Surrogate-model predictions

| formula | method | remark | W_sep [J m-2] |
|---|---|---|---|
| P63/mmc Re(10-10) on Pnma PtSi(011) | ML-estimated r²SCAN+rVV10 | - | 3.68 |
| P-3m1 HfTe2(0001)/F-43m AlAs(111)A | ML-estimated r²SCAN+rVV10 | this method failed a lab check: work of separation | 0.55 |
| F-43m BP(111)A/R-3m B6As(0001) | ML-estimated r²SCAN+rVV10 | - | 4.15 |
| V(110) in contact with zircon-structured HfSiO4(101) | ML-estimated r²SCAN+rVV10 | this method failed a lab check: a work of adhesion's change between two substrates | 2.03 |
| Pa-3 CuS2(100)/Pna21 BiInO3(110) | ML-estimated r²SCAN+rVV10 | this method failed a lab check: work of separation | 0.47 |
| Pm-3m YbIn(111)/P42/mnm MgTa2O6(101) | ML-estimated r²SCAN+rVV10 | this method failed a lab check: work of separation | 1.22 |
| P63/mmc Er(10-11)/Cmcm TaB(010) | ML-estimated r²SCAN+rVV10 | - | 3.97 |
| Fm-3m Ag(110)/Pnma Co2Si(001) | ML-estimated r²SCAN+rVV10 | - | 2.33 |
| Na(110) in contact with rutile-structured MgF2(110) | ML-estimated r²SCAN+rVV10 | this method failed a lab check: a work of adhesion's change between two substrates | 0.5 |
| Pbam Y4C5(110)/P-3m1 La2O2S(0001) | ML-estimated r²SCAN+rVV10 | this method failed a lab check: work of separation | 1.16 |
| Fd-3m SrPd2(100)/Pm-3m HfRu(100) | ML-estimated r²SCAN+rVV10 | - | 3.59 |
| I41/amd Mo2N(100)/Cmcm NiB(110) | ML-estimated r²SCAN+rVV10 | - | 3.38 |
| P21212 Pd7Se4(100)/Pca21 ZrO2(100) | ML-estimated r²SCAN+rVV10 | this method failed a lab check: work of separation | 1.1 |
| Pm-3m NbRh3(111)/Fm-3m Mg2Sn(111) | ML-estimated r²SCAN+rVV10 | this method failed a lab check: work of separation | 2.53 |
| P21/m HfS3(001) on P42/mnm MgF2(101) | ML-estimated r²SCAN+rVV10 | - | 0.24 |
| P-3m1 HfTe2(0001)/Fm-3m NaBr(110) | ML-estimated r²SCAN+rVV10 | this method failed a lab check: work of separation | 0.2 |